Q: What does ML-r2SCAN+rVV10 with HSE06 band edges give for P4/nmm ZrSiS(001) on R-3 ZnSnF6(01-12) (remark: this method failed a lab check)?
A: The Schottky barrier height for electrons is 0.00 eV.